Estimated by a model fitted to DFT

Calculations on Pm-3m FeRh(110) on Pnnm RuSb2(010) with ML-estimated r2SCAN+rVV10 (remark: this method failed a lab check: work of separation) yield a work of separation of 2.25 J/m^2.
With ML-estimated r2SCAN+rVV10, we obtain for Fm-3m VN(100) on P213 CoSi(110) a work of separation of 1.49 J/m^2.
With ML-estimated r2SCAN+rVV10, we obtain for cubic CoAl₂O₄(110) with a CsCl-type ThTe(110) overlayer (remark: this method failed a lab check: work of separation) a work of separation of 2.03 J/m^2.
Calculations on orthorhombic AgCuS(010) with a face-centered cubic Ag(110) overlayer with ML-estimated r2SCAN+rVV10 (remark: this method failed a lab check: work of separation) yield a work of separation of 1.16 J/m^2.
With ML-estimated r2SCAN+rVV10, we obtain for trigonal MgCl₂(0001) with a rhombohedral Ba₃Nb₂O₈(0001) overlayer a work of separation of 0.25 J/m^2.
With ML-estimated r2SCAN+rVV10, we obtain for tetragonal Ti₅Te₄(110) with a tetragonal MoO₂(100) overlayer a work of separation of 1.06 J/m^2.
Calculations on R-3m TlBiS2(10-14) on Fd-3m Si(100) with ML-estimated r2SCAN+rVV10 yield a work of separation of 1.34 J/m^2.
Calculations on tetragonal MgF₂(100) with a zircon-type ZrSiO₄(110) overlayer with ML-estimated r2SCAN+rVV10 yield a work of separation of 1.97 J/m^2.
With ML-estimated r2SCAN+rVV10, we obtain for α-ZnAl₂S₄(100) with a cubic CaTe(100) overlayer a work of separation of 0.3 J/m^2.
With ML-estimated r2SCAN+rVV10, we obtain for B₂₇-TiB(101) with a trigonal Sc₂C(0001) overlayer a work of separation of 3.38 J/m^2.
With ML-estimated r2SCAN+rVV10, we obtain for tetragonal TiAl(110) with a bcc Cr(100) overlayer a work of separation of 3.79 J/m^2.
With ML-estimated r2SCAN+rVV10, we obtain for Ir(111) on top of Ta-ended 211 MAX-type Ta₂AlC(0001) (remark: this method has passed no lab check, and failed one on pairs that react) a work of separation of 6.31 J/m^2.